compound, method, remark, low-frequency dielectric constant
amorphous Ti49Si43Ni8 oxide, ML-r2SCAN meta-GGA, a learned potential made the glass, 10.6
amorphous Se77Ag18S5, ML-r2SCAN meta-GGA, a learned potential made the glass, 17.1
amorphous Y17P30Te53, ML-r2SCAN meta-GGA, a learned potential made the glass, 22.7
amorphous TiO2-doped HfO2 (22 mol% TiO2), ML-r2SCAN meta-GGA, a learned potential made the glass, 21.0
amorphous SnO2-B2O3-In2O3 (molar ratio 73.4:19:7.6), ML-r2SCAN meta-GGA, a learned potential made the glass, 12.2
amorphous Al63Sb32Nb5 oxide, ML-r2SCAN meta-GGA, a learned potential made the glass, 11.2
amorphous Hf0.67Si0.22Al0.11O0.78N0.78, ML-r2SCAN meta-GGA, a learned potential made the glass, 18.7
amorphous SiO2-P2O5-GeO2 (molar ratio 86.3:9.3:4.4), ML-r2SCAN meta-GGA, a learned potential made the glass, 4.01
amorphous P63Ta20Si17 oxide, ML-r2SCAN meta-GGA, a learned potential made the glass, 6.93
amorphous ZrO2-Ta2O5-Ga2O3-GeO2 (molar ratio 45.4:22.7:19.1:12.8), ML-r2SCAN meta-GGA, a learned potential made the glass, 16.4
amorphous Ge0.49Si0.37B0.14O0.77N0.77, ML-r2SCAN meta-GGA, a learned potential made the glass, 7.7
amorphous B2O3-ZnO-Al2O3 (molar ratio 34.8:51.9:13.3), ML-r2SCAN meta-GGA, a learned potential made the glass, 7.45
amorphous Hf0.72Al0.28O1.47N0.26, ML-r2SCAN meta-GGA, a learned potential made the glass, 17.9
amorphous Si53B20Ti15Y12 oxide, ML-r2SCAN meta-GGA, a learned potential made the glass, 6.60
amorphous S52Sb29Ge13Cr6, ML-r2SCAN meta-GGA, a learned potential made the glass, 16.6
amorphous N51H23As13C13 (ρ = 2.239 g/cm³), ML-r2SCAN meta-GGA, a learned potential made the glass, 7.42